According to ML-r2SCAN+rVV10, Ni5SLa2 in P-1 has a real part ε1 of the complex permittivity for 633 nm light of 1.1. According to ML-r2SCAN, Rh4Zn5Ge in C2/m has a real part ε1 of the complex permittivity for 633 nm light of -3.0. According to ML-r2SCAN, Bi3LaMg4 in P4/mmm has a real part ε1 of the complex permittivity for 633 nm light of 10.6. According to ML-r2SCAN+U+rVV10, cesium tetrachlorochromate(II) in I4/mmm has a real part ε1 of the complex permittivity for 633 nm light of 2.0. According to ML-r2SCAN, NaMn6Al in P4/mmm has a real part ε1 of the complex permittivity for 633 nm light of 0.1. At the ML-r2SCAN level, Hf3N2Lu in P63/mmc shows a real part ε1 of the complex permittivity for 633 nm light of 1.5. At the ML-r2SCAN+rVV10 level, La8ScAs3Te4 in Pm shows a real part ε1 of the complex permittivity for 633 nm light of 3.9. According to ML-r2SCAN+rVV10, Y6AlTe5 in C2/m has a real part ε1 of the complex permittivity for 633 nm light of 2.5.